Approximate values from a learned model for real and hypothetical materials.

Ga₂MnTi₈ [C2/m] was studied in ML-r2SCAN, where its unscreened plasma frequency equals 1.5 eV.
Within ML-r2SCAN, C₆Co₂₀GaGe₂ [Fm3̄m] is found to have an unscreened plasma frequency of 1.9 eV.
Within ML-r2SCAN, Ga₉Ir₅La₁₅Pd₁₀Zn₆ [P3̄m1] is found to have an unscreened plasma frequency of 2.2 eV.
Within ML-r2SCAN+U, Fe₂O₉SbSr₃ [P6₃mc] is found to have an unscreened plasma frequency of 1.1 eV.